Compound & Symmetry & Method & ε$_{2}$ at 2 eV excluding the intraband (Drude) term \\
\hline
Y4N3 & Pm-3m & ML-r2SCAN & 5.04 \\